Output of a DFT surrogate for real and hypothetical materials.

According to ML-r2SCAN, LaRhRuO6 in P312 has a states at Fermi level with spin-orbit coupling of 0.32 per eV per atom.
At the ML-r2SCAN level, Pd2Pt2GeSi in P4mm shows an absorption of a small sphere in water (700 to 1350 nm) of 4.1 μm²/μm³.
According to ML-r²SCAN+rVV10, C14H16MgN2O6 in P21/c has a hole density of states mass of 11 m_e.
At the ML-r²SCAN with HSE06 band edges level, interstitial H in ZnSc2S4 in Pc (in the growth that favours it most) (remark: further charges may be stable) shows a formation energy with Fermi level at valence band top (charge -1) of 3.9 eV.
At the ML-r2SCAN level, Ac2Mg3Ag2 in C2/m shows a mean interband ε2 from 800 to 2500 nm of 43.
According to ML-r²SCAN+rVV10, Zr5H6N3LaO7 in P21/m has an elastic constant (C44) of 44 GPa.
At the ML-r2SCAN level, Bi2O(SeO4)2 in P41212 shows a Debye temperature of the mean phonon frequency of 683 K.
At the ML-r2SCAN level, Y2Pd3NiGe4 in P-4m2 shows a colour CIELAB (L*) of 76.
At the ML-r2SCAN level, Zn11Ga2Ni2Ag10O12 in Cmmm shows an interband ε2 (0.5 eV) of 13.
According to ML-r²SCAN+rVV10, CrInS5 in P21/m has a resistivity times mean free path along best axis of 59 ×10⁻¹⁶ Ω m².
According to ML-r²SCAN+rVV10, BiTe (bismuth monotelluride) in Fm-3m has a reflectance (450 nm) of 87 %.
According to ML-r²SCAN+rVV10 with HSE06 band edges, V_Te in BaSbTe3 in P21/c (in the growth that favours it most) (remark: further charges may be stable) has a formation energy with Fermi level at valence band top (charge 0) of 0.5 eV.
At the ML-r²SCAN+U level, La2CoSnO6 in P21/c shows a mean phonon frequency of 298 cm-1.
At the ML-r²SCAN+U+rVV10 level, Os13O7 in C2/c shows a largest atomic moment of 0.5 μB.
At the ML-r2SCAN level, Tb4ZrSn3O14 in P1 shows a hole polaron mass of 6 m_e.
According to ML-r2SCAN, Sc2TiRu3 in P4/mmm has a reflectance (650 nm) of 47 %.
According to ML-r²SCAN+rVV10, the F-43m indium arsenide (110)/R-3m cesium oxide (10-14) interface has an interface dipole of 2.7 eV.
According to ML-r²SCAN+U shifted to the HSE06 gap, NaCdCl3 in Pm-3m has a refractive index at 589 nm of 1.8.
According to ML-r2SCAN, Pd12Sb3As in P4/mmm has a sunlight absorbed by an opaque piece of 39 %.
According to ML-r²SCAN+rVV10, TlPbPrI6 in P-31c has an electron density of states mass of 3 m_e.
According to ML-r2SCAN, HfAg(NH3) in C2/c has a Poisson ratio of 0.33.
At the ML-r2SCAN level, SrLa3Pd in Amm2 shows an interband ε2 (3 eV) of 6.7.
At the ML-r2SCAN level, Sc2Fe3O in P63/mmc shows a reflectance (dip in reflectance) of 46 %.
According to ML-r²SCAN+rVV10, N12H18F2 in P21/c has a hole density of states mass of 10 m_e.